Machine-learning estimates for possibly hypothetical materials (not first-principles results).

| Compound | Functional | Remark | Conduction band offset (second layer relative to the first layer) [eV] |
|---|---|---|---|
| junction between In0.625Al0.0625Ga0.3125As and AlGaAs (Al content 43.75%) grown on GaAs(001) | ML-HSE06 + spin-orbit coupling | this method failed a lab check | 0.79 |
| GaAs0.1875P0.8125/In0.8125Ga0.1875As0.0625P0.9375 on In0.25Ga0.75As(001) | ML-HSE06 + spin-orbit coupling | this method failed a lab check | -0.14 |
| junction between AlGaAs (Al content 75%) and AlGaAs (Al content 93.75%) grown on AlAs0.1875P0.8125(110) | ML-HSE06 + spin-orbit coupling | this method failed a lab check | -0.11 |
| junction between GaAsP (P content 50%) and Al0.0625Ga0.9375As0.4375P0.5625 grown on GaAs0.875P0.125(110) | ML-HSE06 + spin-orbit coupling | this method failed a lab check | 0.01 |
| AlAs0.625Sb0.375/In0.5625Al0.4375P on In0.6875Al0.3125As(110) | ML-HSE06 + spin-orbit coupling | this method failed a lab check | -0.34 |
| junction between AlAsP (P content 6.25%) and In0.375Al0.625As0.9375P0.0625 grown on InP(110) | ML-HSE06 + spin-orbit coupling | this method failed a lab check | -0.05 |
| junction between Ge and InAlP (In content 68.75%) grown on GaAs(001) | ML-HSE06 + spin-orbit coupling | this method failed a lab check | 0.29 |
| junction between InGaAs (In content 75%) and GaP grown on InAs0.6875P0.3125(001) | ML-HSE06 + spin-orbit coupling | this method failed a lab check | 0.36 |